Surrogate-model predictions

We ran ML-predicted r2SCAN+rVV10 on a film of CdS (100) (F-43m) on CdSnP2 (100) (I-42d) and found that its ideal work of separation is 1.76 J/m².
When P-6m2 NbN(10-12) on P6/mmm YSi2(11-20) is calculated with ML-predicted r2SCAN+rVV10, the ideal work of separation is 2.67 J/m².
When Bi (0001)/CaTiO3 (001) is calculated with ML-predicted r2SCAN+rVV10 (remark: this method failed a lab check: a work of adhesion's change between two substrates), the ideal work of separation is 0.35 J/m².
When Mo(110) on MgTiO3(0001) (ilmenite structure) is calculated with ML-predicted r2SCAN+rVV10 (remark: this method failed a lab check: a work of adhesion's change between two substrates), the ideal work of separation is 1.42 J/m².
We ran ML-predicted r2SCAN+rVV10 on a film of ScRh3 (100) (Pm-3m) on CaCd2As2 (0001) (P-3m1) (remark: this method failed a lab check: work of separation) and found that its ideal work of separation is 2.47 J/m².
We ran ML-predicted r2SCAN+rVV10 on P4/mmm PdHg(101) on I4/mmm Dy2O2Te(102) (remark: this method failed a lab check: work of separation) and found that its ideal work of separation is 0.75 J/m².
When a film of PdCu3 (100) (Pm-3m) on MgSe (100) (Fm-3m) is calculated with ML-predicted r2SCAN+rVV10 (remark: this method failed a lab check: work of separation), the ideal work of separation is 1.25 J/m².
When a film of Ni (100) (Fm-3m) on Zr2InN (10-10) (P63/mmc) is calculated with ML-predicted r2SCAN+rVV10, the ideal work of separation is 2.64 J/m².
We ran ML-predicted r2SCAN+rVV10 on a film of TiSi2 (111) (Fddd) on Hf5Ge3 (10-11) (P63/mcm) and found that its ideal work of separation is 3.21 J/m².
We ran ML-predicted r2SCAN+rVV10 on Fm-3m PtIn2(111) on R-3m KNdTe2(0001) (remark: this method failed a lab check: work of separation) and found that its ideal work of separation is 0.44 J/m².
When Pm-3m YPt3(100) on I4/mmm HfH2(101) is calculated with ML-predicted r2SCAN+rVV10, the ideal work of separation is 4.13 J/m².
When a film of AcCl3 (10-10) (P63/m) on MgS (100) (Fm-3m) is calculated with ML-predicted r2SCAN+rVV10, the ideal work of separation is 0.28 J/m².
We ran ML-predicted r2SCAN+rVV10 on a film of TiSb2 (112) (I4/mcm) on MgB2 (0001) (P6/mmm) and found that its ideal work of separation is 3.16 J/m².
We ran ML-predicted r2SCAN+rVV10 on a film of Sr3SnO (100) (Pm-3m) on CaMg2As2 (0001) (P-3m1) (remark: this method failed a lab check: work of separation) and found that its ideal work of separation is 1.07 J/m².
When a film of Ir3Si4 (100) (Pnma) on CuTe (001) (Pmmn) is calculated with ML-predicted r2SCAN+rVV10, the ideal work of separation is 0.84 J/m².
We ran ML-predicted r2SCAN+rVV10 on Cmcm ScGe(111) on Pnma NiSi(001) and found that its ideal work of separation is 2.58 J/m².